PbMn24Si7O32F16 [Cm] | ML-r²SCAN+U | elastic modulus: 100 GPa
intermetallic Mg4ZrAg [P4/mmm] | ML-DFT-r2SCAN | minimum plasma frequency: 3.14 eV
film of Ru(0001) on InSbS3(001) | ML-r²SCAN+rVV10 with HSE06 band edges (remark: this method failed a lab check) | p-SBH: 1.77 eV
Sr2RhZn3Ge4 [P-1] | ML-DFT-r2SCAN | DOS(EF): 0.397 per eV per atom